Machine-learning estimates, not calculations

With ML-predicted HSE06, we obtain for one Ti atom in place of a host Zr atom in the first coordination shell of the Li-on-Zr substitution in monoclinic ZrO2 (remark: shallow levels aren't counted) a ε(+1/0) above the valence band maximum of 0.72 eV. With ML-HSE06, we obtain for a complex of Lu substituting for Hf and a Mg_Hf substitution in monoclinic HfO2 (space group P21/c) (remark: shallow levels aren't counted) a -1/-3 ionization level above the VBM of 1.68 eV.